Machine-learning estimates, not calculations

At the surrogate r2SCAN+rVV10 level, cubic Ir(111) on orthorhombic LaGaO$_3$(110) (remark: this method failed a lab check: work of separation) shows a work of separation of 1.5 J/m².
At the surrogate r2SCAN+rVV10 level, β-W(110) on cubic LaPb$_3$(100) shows a work of separation of 2.8 J/m².
At the surrogate r2SCAN+rVV10 level, Fm-3m Ag(111) on P-3m1 NiTe2(0001) shows a work of separation of 1.2 J/m².
According to surrogate r2SCAN+rVV10, tetragonal TiAl(110) on rhombohedral NaHoS$_2$(0001) (remark: this method failed a lab check: work of separation) has a work of separation of 0.7 J/m².